Estimates, from a fitted model

The ML-estimated highest phonon frequency of K0.98Ca0.02NiGe0.02Zn0.01S1.98 at room temperature is 420 wavenumbers. The ML-estimated highest phonon frequency of CaIr0.6Pt0.4O3 (Cmcm) at room temperature is 690 wavenumbers. The ML-estimated highest phonon frequency of KCl0.9I0.1 at room temperature is 160 wavenumbers. The ML-estimated band gap of MgSnO2 at room temperature is 2.53 electron volts. The ML-estimated band gap of rhombohedral InSiSe3 (R-3, no. 148) at room temperature is 1.58 electron volts. The ML-estimated band gap of Al0.9Ga0.1N at room temperature is 5.41 electron volts. The ML-estimated bulk modulus of BaFe2Te3 at room temperature is 24.9 GPa. The ML-estimated low-frequency dielectric constant of Mg7V2O12 (Cmme) at room temperature is 4.0.